The following values are all machine-learning estimates of the named functional's results, rather than calculations or measurements. Some random noise has been added.

Modelling an interface between V3Pd (relaxed from COD 1523039) and Si(111) containing the Nb interstitial (remark: an idealized interface) with ML-predicted r2SCAN, one finds that the energy of segregation (dopant at the optimal interface site minus dopant in the semiconductor) is about -2.9 eV.
Applied to a F–Cu defect pair (F_i–Cu_Ge) in zinc-blende Si0.5Ge0.5 (ordered arrangement of the alloy atoms), ML-predicted HSE06 gives the binding energy of the complex (energy released on pairing) for neutral defects as about 1.2 eV.
The value we adopt for the ML-predicted r2SCAN+rVV10 relaxed separation work (lower of the values for leaving the impurity on the film or on the substrate) of Au(001)/NaF(001) (rock salt type) with H at 14.4 atoms per nm² between film and substrate (remark: this method failed a lab check: a work of adhesion's change between two substrates) is 0.27 J/m2.
The ML-predicted HSE06 number for the binding energy (positive means attraction) for neutral defects of the Ru-Au pair (Ru_In–Auᵢ) in ZB indium(III) phosphide is about 0.6 eV.
For a vacancy–Ba defect pair (v_Al–Ba_Al) in corundum (Al2O3), the pair binding energy for neutral defects (isolated defects minus complex) at the ML-predicted HSE06 level of theory is about 1.15 eV.
The table lists the ML-predicted HSE06 interstitial trapping energy (energy before capture minus energy after, neutral charge states throughout) for the defect in diamond-cubic germanium made by adding Na at an interstitial site to a vacant site bordered by four Sn in substitutional positions as about 0.7 eV.
If you need the complex binding energy (> 0 is attractive) for neutral defects for the Cr_{Sn}–Nb_{Sn} center in rutile tin dioxide (P4_2/mnm), ML-predicted HSE06 gives about 2.15 eV.
The binding energy (positive if they attract) (between neutral defects) for an interstitial manganese atom complexed with an interstitial zirconium atom in α-Ge, according to ML-predicted HSE06, is 1.8 eV.
